Surrogate-model predictions

* monoclinic HfO2 (space group P21/c), O_i-Cu_i associate: surrogate HSE06 hybrid DFT complex binding energy (> 0 is attractive) for neutral defects 3.91 eV